Machine-learning estimates, not calculations

m-HfO₂, defect pair of an Al-for-Hf substitution and Co at an interstitial site (Al_Hf–Coᵢ) / ML-estimated DFT-HSE06 (remark: shallow levels aren't counted) / transition level above valence band (-1/-2): 5.36 eV
α-Al2O3 (space group R-3c), Be on Al's site next to Hf on Al's site / ML-predicted DFT-HSE06 / binding energy (positive if they attract) (Be_Al(-1) + Hf_Al(-1) → Be_Al–Hf_Al(-2)): 0.08 eV